Properties predicted by machine learning for real and hypothetical materials (not simulated directly).

When a neutral O vacancy in BaBi6O [P-3m1] (O-rich) is calculated with ML-r2SCAN, the defect formation energy is 2.93 eV. We ran ML-HSE06 on La4N2Te2S [C2/m] and found that its electronic permittivity is 7.27. We ran ML-r2SCAN+U on Zn2FeSbO6 [R3, No. 146] (at 300 kelvin) and found that its isotopically pure lattice thermal conductivity is 5.6 W/(m K). We ran ML-HSE06 on Ba8AuAs5 [I-4] and found that its estimated band gap is 1.44 eV.